Estimates, from a fitted model

ML-estimated volume per atom [Å³]
KRe₂V₃O₁₂ (#173) | 13.33
LiGdSn₂ | 23.3
Zn₃As₁.₂₅Sb₀.₇₅O₈ | 12.39
V₃Fe₂BO₁₂ | 12.61
NaBS₄Br₄O₁₂ (#14) | 18.07
CuVP₂S₇ (#5) | 20.5
KTaCl₆ | 28.1
SbS | 25.5
SmGaO₃ | 11.34
BaF₃LiO₃Se | 14.17
PtNi₃N (#221) | 10.84
Cs₂MoSe₄ | 37.0
SeMnCoGe (#216) | 16.07
SnH8C4Br3.95Cl0.05O2 | 15.53
Cs₃C₄O₂F₃ | 20.1
CdFe₂P₂O₈ | 11.76